| Compound | Space group | Functional | Result |
|---|---|---|---|
| Ba₃Ti₄ | P6₃/m | ML-r²SCAN | 700–1350 nm absorption cross section per volume of a sphere in water in the small-particle limit 5.6 μm²/μm³ |
| Rb2BeSe2 | P2/c | ML-r²SCAN+rVV10 shifted to the HSE06 gap | refractive index along the c axis at 589 nm 2.0 |